Estimates, from a fitted model

The ML-estimated melting point shown by Nb$_{2}$O is 2000 K.